Estimated by a model fitted to DFT

Within ML-estimated HSE06, the v_Si–Al_Si complex in diamond cubic silicon (Fd-3m) is found to have a binding energy (isolated defects minus complex) for Al_Si[-1] + v_Si[+1] -> (Al_Si–v_Si)[0] of 1.61 eV.
The N_i–Ga_Si complex in 4H-silicon carbide was studied in estimated HSE06, where its binding energy (isolated defects minus complex) for Ga_Si[0] + N_i[+2] -> (Ga_Si–N_i)[+2] equals 1.15 eV.